{"formula": "Ir2O2Cl3", "sg": "C2/c", "xc": "ML-r2SCAN", "remark": "probably metallic, and in good metals electrons carry most of the heat", "amorphous limit of the lattice thermal conductivity [W m⁻¹ K⁻¹]": 0.698}
{"formula": "orthorhombic AgGa4", "sg": "Fdd2", "xc": "ML-r2SCAN", "remark": "probably metallic, and in good metals electrons carry most of the heat", "amorphous limit of the lattice thermal conductivity [W m⁻¹ K⁻¹]": 0.532}
{"formula": "trigonal Ni5Ga4Sb2P6", "sg": "P3m1", "xc": "ML-r2SCAN", "remark": "probably metallic, and in good metals electrons carry most of the heat", "amorphous limit of the lattice thermal conductivity [W m⁻¹ K⁻¹]": 0.94}
{"formula": "La3Mg2In4Pt6", "sg": "P4/mmm", "xc": "ML-r2SCAN", "remark": "probably metallic, and in good metals electrons carry most of the heat", "amorphous limit of the lattice thermal conductivity [W m⁻¹ K⁻¹]": 0.448}
{"formula": "tetragonal PtPd8", "sg": "I4/mmm", "xc": "ML-r2SCAN", "remark": "probably metallic, and in good metals electrons carry most of the heat", "amorphous limit of the lattice thermal conductivity [W m⁻¹ K⁻¹]": 0.802}
{"formula": "CaYCuTeSe2", "sg": "Pm", "xc": "ML-r2SCAN+rVV10", "amorphous limit of the lattice thermal conductivity [W m⁻¹ K⁻¹]": 0.522}
{"formula": "Na5Ho4Si4O16F", "sg": "I-4", "xc": "ML-r2SCAN", "amorphous limit of the lattice thermal conductivity [W m⁻¹ K⁻¹]": 1.35}
{"formula": "CuGa2Si2", "sg": "P63/mmc", "xc": "ML-r2SCAN", "remark": "probably metallic, and in good metals electrons carry most of the heat", "amorphous limit of the lattice thermal conductivity [W m⁻¹ K⁻¹]": 0.86}